Approximate values from a learned model for real and hypothetical materials (not simulated directly):

ML-r2SCAN run on tetragonal Hf2SnO6 (hafnium tin oxide) in No. 136 finished: bulk elastic modulus = 221 GPa
ML-r2SCAN run on orthorhombic Nb4SnS8 (niobium tin sulfide) in No. 28 finished: bulk elastic modulus = 54 GPa
ML-r2SCAN+rVV10 run on CsRh14Te2 in Pbcm finished: bulk elastic modulus = 85 GPa
ML-r2SCAN+rVV10 run on monoclinic CsRbKCuPb3Sn in No. 7 finished: bulk elastic modulus = 16.0 GPa
ML-r2SCAN run on GdY2FeNi7P4Pd in P-4m2 finished: bulk elastic modulus = 155 GPa
ML-r2SCAN run on KCu2NbS4 in Ama2 finished: bulk elastic modulus = 23.3 GPa
ML-r2SCAN run on triclinic Y16MnAs15O48 in No. 2 finished: bulk elastic modulus = 80 GPa
ML-r2SCAN+U run on monoclinic Rb3La2CeO6 (rubidium lanthanum cerium oxide) in No. 3 finished: bulk elastic modulus = 63 GPa
ML-r2SCAN+D4 run on tetragonal Na4CdSnTeSe4 in No. 114 finished: bulk elastic modulus = 26.4 GPa
ML-r2SCAN run on monoclinic Cd3SnP6F2 in No. 15 finished: bulk elastic modulus = 56 GPa
ML-r2SCAN run on orthorhombic Ba-Ni-Co compound Ba3Ni7Co4 in No. 71 finished: bulk elastic modulus = 69 GPa
ML-r2SCAN+rVV10 run on monoclinic La2SO2 in No. 7 finished: bulk elastic modulus = 93 GPa
ML-r2SCAN+rVV10 run on monoclinic Hg2BeSe3 (mercury beryllium selenide) in No. 15 finished: bulk elastic modulus = 46.5 GPa
ML-r2SCAN run on tetragonal Ca-La-Cu compound CaLa2Cu2 in No. 127 finished: bulk elastic modulus = 42.4 GPa
ML-r2SCAN run on monoclinic Zr-Co-Al compound ZrCoAl in No. 12 finished: bulk elastic modulus = 130 GPa
ML-r2SCAN run on orthorhombic Gd3Ga4B8Ru3 in No. 65 finished: bulk elastic modulus = 166 GPa
ML-r2SCAN run on Al6Zn10Cu5Au6 in C2/m finished: bulk elastic modulus = 120 GPa
ML-r2SCAN run on rhombohedral Y8GeP3S4 in No. 166 finished: bulk elastic modulus = 90 GPa
ML-r2SCAN run on rhombohedral K2Ca2Al3Co28Sn5 in No. 166 finished: bulk elastic modulus = 68 GPa
ML-r2SCAN run on tetragonal LaAgGeGa2 in No. 119 finished: bulk elastic modulus = 80 GPa
ML-r2SCAN run on tetragonal Y8Ti4Ga5C5 (yttrium titanium gallium carbide) in No. 139 finished: bulk elastic modulus = 97 GPa
ML-r2SCAN run on rhombohedral ordered Hf0.8Zr0.2Au in No. 166 finished: bulk elastic modulus = 150 GPa
ML-r2SCAN run on rhombohedral KHf2Zr2N5 (potassium hafnium zirconium nitride) in No. 166 finished: bulk elastic modulus = 176 GPa
ML-r2SCAN run on Ba4Al2Si2Se3 in P-3m1 finished: bulk elastic modulus = 43.3 GPa